Estimates for ideal, clean interfaces

Crystal  Functional  Remark  W_sep [J/m2]
Ru(0001) bonded to OsO₂(101)  ML-predicted r2SCAN+rVV10  this method has passed no lab check, and failed one on pairs that react  3.32
I4/mmm In(101) on Pnma GeS(100)  ML-predicted r2SCAN+rVV10  this method failed a lab check: work of separation  0.51
film of Ti₃AlN(100) on NbRh₃(100)  ML-predicted r2SCAN+rVV10  -  4.58
film of IrO₂(110) on CaCl₂(100)  ML-predicted r2SCAN+rVV10  this method failed a lab check: work of separation  1.52
film of ZrB₂(112̄0) on LuRh₂(110)  ML-predicted r2SCAN+rVV10  -  4.64
film of Ti₃SiC₂(101̄2) on TiAl(001)  ML-predicted r2SCAN+rVV10  -  4.19
film of Co₂MnSi(110) on Hf₂Si(001)  ML-predicted r2SCAN+rVV10  -  4.12
La(001) bonded to O-terminated PdCoO₂(0001)  ML-predicted r2SCAN+rVV10  this method has passed no lab check, and failed one on pairs that react  5.23
film of Ti₃Al(101̄0) on Si₂CN₄(100)  ML-predicted r2SCAN+rVV10  this method failed a lab check: work of separation  2.86
film of MgBr₂(0001) on Ga₃PO₇(112̄0)  ML-predicted r2SCAN+rVV10  -  0.26
film of FeCo(110) on Ag(100)  ML-predicted r2SCAN+rVV10  -  2.85
film of CaMg₂As₂(0001) on CdCl₂(0001)  ML-predicted r2SCAN+rVV10  -  0.25
Pnma PtGe(101) on I4/mmm OsAl2(101)  ML-predicted r2SCAN+rVV10  this method failed a lab check: work of separation  3.08
film of Nb₅Te₄(110) on trigonal GeO₂(101̄1)  ML-predicted r2SCAN+rVV10  this method failed a lab check: work of separation  0.96
TiAl(101) on VC(110) (rock salt structure)  ML-predicted r2SCAN+rVV10  this method has passed no lab check, and failed one on pairs that react  4.76
film of GdVO₄(110) on NaO(0001)  ML-predicted r2SCAN+rVV10  -  1.01